Estimated by a model fitted to DFT

According to ML-predicted HSE06, Nb substituting for Ga next to the Be-on-Ga substitution in wurtzite GaN has an association energy for Be_Ga(-1) + Nb_Ga(+2) → Be_Ga–Nb_Ga(+1) of 1.11 eV. At the estimated HSE06 level, the nearest-neighbour configuration of the O monovacancy and an extra Co atom between lattice sites in monoclinic HfO2 shows a binding energy (positive if they attract) (between neutral defects) of 0.98 eV. At the surrogate HSE06 level, an Ag atom occupying a Si site paired with Zn replacing a Si atom in diamond cubic Si shows a charge-conserving binding energy for Ag_Si(0) + Zn_Si(0) → Ag_Si–Zn_Si(0) of 1.8 eV.